Surrogate-model predictions

ML-r2SCAN+rVV10 run on cubic YB6(111) on a hexagonal NbN(10-11) substrate finished: work of interfacial separation = 2.66 J m-2
ML-r2SCAN+rVV10 run on cubic CuAu3(110) on a cubic ZrRh3(110) substrate finished: work of interfacial separation = 4.2 J m-2
ML-r2SCAN+rVV10 run on monoclinic Ta2O5(100) on an orthorhombic FeP2(010) substrate finished: work of interfacial separation = 1.4 J m-2
ML-r2SCAN+rVV10 run on I41/a BaAu2O4(112) on Pnma Rb2ZnCl4(001) finished: work of interfacial separation = 0.7 J m-2
ML-r2SCAN+rVV10 run on cubic Nb3Ge(100) on a monoclinic HfO2(10-1) substrate (remark: this method failed a lab check: work of separation) finished: work of interfacial separation = 2.55 J m-2
ML-r2SCAN+rVV10 run on cubic AlAs(110) on an orthorhombic BaAu2P4(001) substrate finished: work of interfacial separation = 1.16 J m-2
ML-r2SCAN+rVV10 run on P-3m1 Sm2O2Se(01-11) on Fm-3m LiF(100) finished: work of interfacial separation = 0.49 J m-2
ML-r2SCAN+rVV10 run on P42/mnm NiF2(110) on P-3m1 SnSe2(0001) finished: work of interfacial separation = 0.27 J m-2
ML-r2SCAN+rVV10 run on tetragonal FePt(001) on a tetragonal Pt2Si(112) substrate finished: work of interfacial separation = 4 J m-2
ML-r2SCAN+rVV10 run on cubic LiGa(100) on a cubic ScPtSb(100) substrate (remark: this method failed a lab check: work of separation) finished: work of interfacial separation = 2.03 J m-2
ML-r2SCAN+rVV10 run on cubic LiAlSi(110) on a tetragonal SrS2(001) substrate finished: work of interfacial separation = 1.93 J m-2
ML-r2SCAN+rVV10 run on orthorhombic BeSiN2(010) on a hexagonal CdBr2(0001) [4H polytype] substrate finished: work of interfacial separation = 0.27 J m-2
ML-r2SCAN+rVV10 run on interface between TiN(001) and ilmenite-type MgTiO3(0001) (remark: this method failed a lab check: a work of adhesion's change between two substrates) finished: work of separation (WoS) = 0.93 J m-2
ML-r2SCAN+rVV10 run on cubic CoAl(100) on a cubic Si(100) substrate (remark: this method failed a lab check: work of separation) finished: work of interfacial separation = 6.27 J m-2
ML-r2SCAN+rVV10 run on tetragonal Sn(100) on a cubic ZrOS(110) substrate (remark: this method failed a lab check: work of separation) finished: work of interfacial separation = 0.57 J m-2
ML-r2SCAN+rVV10 run on cubic VTc(100) on a cubic Rb2SnCl6(111) substrate (remark: this method failed a lab check: work of separation) finished: work of interfacial separation = 2.02 J m-2
ML-r2SCAN+rVV10 run on interface between Re(0001) and rhombohedral MoB2-type MoB2(10−14) (remark: this method has passed no lab check, and failed one on pairs that react) finished: work of separation (WoS) = 4.42 J m-2
ML-r2SCAN+rVV10 run on tetragonal AlGaAs2(001) [zincblende (100)] on a cubic BaO(100) substrate finished: work of interfacial separation = 1.21 J m-2
ML-r2SCAN+rVV10 run on tetragonal MnIr(110) on a trigonal MgCl2(0001) substrate (remark: this method failed a lab check: work of separation) finished: work of interfacial separation = 0.29 J m-2
ML-r2SCAN+rVV10 run on Pbcn W2C(010) on Pn-3m Ag2O(110) (remark: this method failed a lab check: work of separation) finished: work of interfacial separation = 3.83 J m-2
ML-r2SCAN+rVV10 run on Pm-3m SrHg(100) on Cmcm DyCl3(021) (remark: this method failed a lab check: work of separation) finished: work of interfacial separation = 1.33 J m-2
ML-r2SCAN+rVV10 run on cubic PrMg2(100) on a cubic VN(100) substrate finished: work of interfacial separation = 2.03 J m-2
ML-r2SCAN+rVV10 run on cubic PdCu3(100) on an orthorhombic IrGe(001) substrate finished: work of interfacial separation = 2.93 J m-2
ML-r2SCAN+rVV10 run on Pmmn Cu3Al(021) on Pm-3m Ti3AlC(100) finished: work of interfacial separation = 3.03 J m-2
ML-r2SCAN+rVV10 run on cubic Ac(100) on a cubic Rb3AuO(110) substrate (remark: this method failed a lab check: work of separation) finished: work of interfacial separation = 1.56 J m-2
ML-r2SCAN+rVV10 run on P63/mmc NbSe2(0001) on I-42d CuInSe2(101) (remark: this method failed a lab check: work of separation) finished: work of interfacial separation = 0.33 J m-2
ML-r2SCAN+rVV10 run on F-43m BN(100) on Pnma Sr3SiO(010) finished: work of interfacial separation = 2.49 J m-2
ML-r2SCAN+rVV10 run on orthorhombic NiGe(011) on a hexagonal Co(10-10) substrate finished: work of interfacial separation = 2.89 J m-2
ML-r2SCAN+rVV10 run on tetragonal TeO2(101) on a rhombohedral B(10-11) substrate finished: work of interfacial separation = 2.96 J m-2
ML-r2SCAN+rVV10 run on hexagonal Er(0001) on a cubic YbPd(111) substrate finished: work of interfacial separation = 2.81 J m-2
ML-r2SCAN+rVV10 run on cubic Ta(110) on a cubic RuSe2(100) substrate (remark: this method failed a lab check: work of separation) finished: work of interfacial separation = 3.3 J m-2
ML-r2SCAN+rVV10 run on P6/mmm VB2(10-11) on P21/c As2Se3(010) (remark: this method failed a lab check: work of separation) finished: work of interfacial separation = 0.53 J m-2